Estimates, from a fitted model

Table. ML-estimated melting point [kelvin].
MnSiP₂ | 1370
RbCaBr₃ | 970
AlIn2As3 | 1285
MgRh₃ | 1697
Ge2La | 1536
Bi₂Te₂ICl₅ | 609
La3Tl5 | 1395
MoI₄O | 572
Er2Ir3O2 | 2187
NiClF | 1163
Cu₅In₂ | 1077
Ge₅Ag₂ | 660
Na₈CeO₆ | 1287
ZrAu₂ | 1910
Br₆LuRb₃ [Fm-3m, No. 225] | 1052
CaPb | 1266
GeSe₀.₈₅₅Te₀.₀₄₅ | 806
Ca6PrO5 | 1959
PrZn₂ [P6/mmm, No. 191] | 1202
Rh2NiSb | 1577
Cs₉BiS₆ | 945
Co0.06Ni1.94P2S6 | 1075
C₅Cl₃ | 562
La₅Fe₃H₂O₁₁ | 1710
K₂ZrH₂O₄ | 1047
RbIBr₂ | 522
IrF₄ | 594
BeGe₂ | 1019
Sm2Pd3Sn5 | 1356
Co₃Pt | 1726
K₃CeBr₆ [Fm-3m, No. 225] | 930
ErH3 | 1383